Machine-learned estimates follow: all values approximate what the named method would give, and none is a calculation or measurement. Some random noise has been added.

Question: For a substitutional As atom where amorphous Si0.6Ca0.4O1.16N0.29 meets SiGe (100) (remark: an idealized interface; a learned potential made the glass), what is the interface segregation energy (lowest-energy interface site minus semiconductor bulk site) in ML-estimated r²SCAN? Answer: -0.6 eV.
ML-estimated r²SCAN dopant segregation energy for an extra Ni atom between lattice sites located at the Si (110)/HfOs boundary (remark: an idealized interface): about -1.5 eV.
For reference, the ML-estimated r²SCAN interfacial dopant segregation energy for the Pt_i defect at the interface of Si (111) with an overlayer of CaGe2 (CaSi2 type) (remark: an idealized interface) is -1.1 eV.
With the ML-estimated r²SCAN functional, the segregation energy (negative when the best interface site is more stable than a site inside the semiconductor) for the Zr5Ge3/Si (111) heterointerface hosting an extra Zr atom between lattice sites (remark: an idealized interface) works out to -2.5 eV.
Turning to the Au_i defect at the buried interface of amorphous SiO2-covered Si (100) (remark: an idealized interface; a learned potential made the glass), the ML-estimated r²SCAN bulk-to-interface segregation energy amounts to about -0.8 eV.
With exchange and correlation described by ML-estimated r²SCAN, the dopant segregation energy for the vanadium interstitial at the junction of amorphous HfSiO4 and Si (100) (remark: an idealized interface; a learned potential made the glass) is 0.53 eV.
According to ML-estimated r²SCAN, the interface segregation energy (referenced to the dopant inside the semiconductor, negative if the best interface site attracts it) for a single Mg atom replacing Si at the boundary between Si (110) and a film of Au (remark: an idealized interface) equals about -3.2 eV.
The bulk-to-interface transfer energy (dopant energy at the best interface site minus that in the semiconductor) obtained with ML-estimated r²SCAN for Ca5Ge3 on Ge (100) with the Mn_i defect at the interface (remark: an idealized interface) is about -2.08 eV.
Within the ML-estimated r²SCAN approximation, the segregation energy (final minus initial energy as the dopant leaves the semiconductor interior for the best interface site) for Mo3Si (A15) on Si (111) with Ru at an interstitial site at the interface (remark: an idealized interface) takes the value -1.2 eV.
The segregation energy (final minus initial energy as the dopant leaves the semiconductor interior for the best interface site) obtained with ML-estimated r²SCAN for the amorphous Ho2Si2O7/Si (100) heterointerface hosting the Cr_i defect (remark: an idealized interface; a learned potential made the glass) is -2.18 eV.
Estimated segregation energy (energy change on moving the dopant from inside the semiconductor to its most stable interface site) for one Sn atom in place of a host Si atom at the interface of Si (111) with an overlayer of Hf5Ge3 (remark: an idealized interface) (ML-estimated r²SCAN): -0.1 eV.
Checked the ML-estimated r²SCAN segregation energy (best interface site versus semiconductor bulk, negative values favour pile-up) for Te on a host lattice site at the boundary between Ge (110) and a film of VSi2 (remark: an idealized interface) and got -2.77 eV.
Entry for interstitial Zn placed at the VSi2-on-Si (110) interface (remark: an idealized interface): ML-estimated r²SCAN segregation energy (best interface site versus semiconductor bulk, negative values favour pile-up) = about -2.3 eV.
In this work, the segregation energy for Se occupying one Si site in the interfacial region of Er (hcp)/Si (100) (remark: an idealized interface) at the ML-estimated r²SCAN level is about -4.05 eV.
The entry for Ge on a host lattice site located at the Si (111)/PtGe boundary (remark: an idealized interface) records the ML-estimated r²SCAN segregation energy (dopant energy at the best interface site minus that inside the semiconductor) as -0.1 eV.
For an extra Cu atom between lattice sites where amorphous Al0.5Ca0.5O0.91N0.23 meets Si3Ge (001) (remark: an idealized interface; a learned potential made the glass), the interface segregation energy (lowest-energy interface site minus semiconductor bulk site) at the ML-estimated r²SCAN level of theory is -0.5 eV.
The short answer is that the ML-estimated r²SCAN bulk-to-interface transfer energy (dopant energy at the best interface site minus that in the semiconductor) for an interstitial Cl atom sitting between the ScGe (CrB type) film and the Si (110) surface (remark: an idealized interface) is about -3.31 eV.
At the ML-estimated r²SCAN level, the segregation energy (energy change on moving the dopant from inside the semiconductor to its most stable interface site) for the Ga-on-Si substitution at the plane of contact between NiSi2 and Si (110) (remark: an idealized interface) is about -0.9 eV.
